Surrogate-model predictions

Calculations on the anti-CdI2-structured Ta2C (01−12)/Mg (0001) interface with ML-predicted r²SCAN+rVV10 (remark: this method has passed no lab check, and failed one on pairs that react) yield an interfacial work of separation of 2.57 J/m2.
With ML-predicted r²SCAN+rVV10, we obtain for cubic ThN (100) on top of orthorhombic Ru2Si (010) an interfacial work of separation of 2.95 J/m2.
Calculations on hexagonal NbSe2 (0001) on top of monoclinic Lu2Si2O7 (010) with ML-predicted r²SCAN+rVV10 (remark: this method failed a lab check: work of separation) yield an interfacial work of separation of 0.56 J/m2.
With ML-predicted r²SCAN+rVV10, we obtain for tetragonal TaP (001) on top of cubic YNi2 (100) an interfacial work of separation of 3.91 J/m2.
With ML-predicted r²SCAN+rVV10, we obtain for the ζ-Fe2N-structured Mo2C (111)/Cu (111) interface (remark: this method has passed no lab check, and failed one on pairs that react) an interfacial work of separation of 3.09 J/m2.
With ML-predicted r²SCAN+rVV10, we obtain for orthorhombic SrSn (001) on top of trigonal AgScSe2 (10-10) (remark: this method failed a lab check: work of separation) an interfacial work of separation of 1.01 J/m2.
Calculations on P4/mmm CoPt(101) on I4/mcm Zr2Ni(211) with ML-predicted r²SCAN+rVV10 yield an interfacial work of separation of 4.51 J/m2.
Calculations on monoclinic Pt5Se4 (001) on top of cubic CdTe (110) with ML-predicted r²SCAN+rVV10 (remark: this method failed a lab check: work of separation) yield an interfacial work of separation of 0.77 J/m2.